Surrogate-model predictions

Calculations on hexagonal Ti(0001)/rhombohedral NaTmS2(10-14) with ML-estimated r2SCAN+rVV10 (remark: this method failed a lab check: work of separation) yield an ideal work of separation of 1.86 J m-2.
Calculations on orthorhombic Ru4Si3(010)/trigonal GeO2(10-10) with ML-estimated r2SCAN+rVV10 (remark: this method failed a lab check: work of separation) yield an ideal work of separation of 2.46 J m-2.
Calculations on cubic NbIr3(110)/cubic SrTiO3(110) with ML-estimated r2SCAN+rVV10 (remark: this method failed a lab check: work of separation) yield an ideal work of separation of 2.39 J m-2.
With ML-estimated r2SCAN+rVV10, we obtain for Pmn21 Cu2MgSiS4(010) on Pnnm RuP2(001) an ideal work of separation of 1.22 J m-2.
Calculations on tetragonal Mo2B(101)/tetragonal Ni2B(110) with ML-estimated r2SCAN+rVV10 yield an ideal work of separation of 5.08 J m-2.
With ML-estimated r2SCAN+rVV10, we obtain for cubic NaH(100)/tetragonal AgTcO4(001) an ideal work of separation of 0.45 J m-2.
With ML-estimated r2SCAN+rVV10, we obtain for I41/amd Sn(100) on R-3m PtCoO2(0001) an ideal work of separation of 4.21 J m-2.
Calculations on cubic ZrW2(110)/tetragonal Ir3Si(110) with ML-estimated r2SCAN+rVV10 yield an ideal work of separation of 6.64 J m-2.
With ML-estimated r2SCAN+rVV10, we obtain for tetragonal Ta5Si3(211)/tetragonal Nb5Se4(110) an ideal work of separation of 2.14 J m-2.
Calculations on orthorhombic MoGe2(101)/hexagonal ZrTe(11-20) with ML-estimated r2SCAN+rVV10 yield an ideal work of separation of 1.93 J m-2.
Calculations on In(101) on Ti2N(101) (anti-rutile structure) with ML-estimated r2SCAN+rVV10 (remark: this method has passed no lab check, and failed one on pairs that react) yield an ideal work of separation of 2.45 J m-2.
Calculations on cubic V3Sn(100)/cubic CaTe(100) with ML-estimated r2SCAN+rVV10 (remark: this method failed a lab check: work of separation) yield an ideal work of separation of 0.89 J m-2.
Calculations on trigonal MgI2(0001)/cubic Rb2O(111) with ML-estimated r2SCAN+rVV10 yield an ideal work of separation of 0.22 J m-2.
With ML-estimated r2SCAN+rVV10, we obtain for cubic LaMg3(100)/hexagonal VB2(10-12) an ideal work of separation of 2.78 J m-2.
With ML-estimated r2SCAN+rVV10, we obtain for cubic Li(110)/orthorhombic Sr2PdO3(001) (remark: this method failed a lab check: work of separation) an ideal work of separation of 1.16 J m-2.
Calculations on hexagonal Ti2GaC(0001)/tetragonal TaRu(110) with ML-estimated r2SCAN+rVV10 yield an ideal work of separation of 5.16 J m-2.
With ML-estimated r2SCAN+rVV10, we obtain for orthorhombic PtGe2(010)/orthorhombic TiGe2(111) an ideal work of separation of 1.69 J m-2.
With ML-estimated r2SCAN+rVV10, we obtain for Re(0001) on Ta2Si(112) (CuAl2 structure) (remark: this method has passed no lab check, and failed one on pairs that react) an ideal work of separation of 4.73 J m-2.
With ML-estimated r2SCAN+rVV10, we obtain for P63mc Ru7B3(10-10) on I4/mmm WSi2(001) an ideal work of separation of 4.64 J m-2.
With ML-estimated r2SCAN+rVV10, we obtain for R-3 ZnPtF6(01-12) on R-3c NaNO3(10-11) an ideal work of separation of 0.51 J m-2.
Calculations on tetragonal FePd(101)/rhombohedral Pt3Te4(0001) with ML-estimated r2SCAN+rVV10 yield an ideal work of separation of 1.6 J m-2.
With ML-estimated r2SCAN+rVV10, we obtain for hexagonal Co(10-10)/tetragonal TiAlN2(001) [rock salt (100)] an ideal work of separation of 3.14 J m-2.
Calculations on hexagonal Ti2GaC(0001)/hexagonal Ho(10-10) with ML-estimated r2SCAN+rVV10 yield an ideal work of separation of 3.11 J m-2.
Calculations on orthorhombic PtSi(011)/rhombohedral KNdS2(0001) with ML-estimated r2SCAN+rVV10 (remark: this method failed a lab check: work of separation) yield an ideal work of separation of 0.45 J m-2.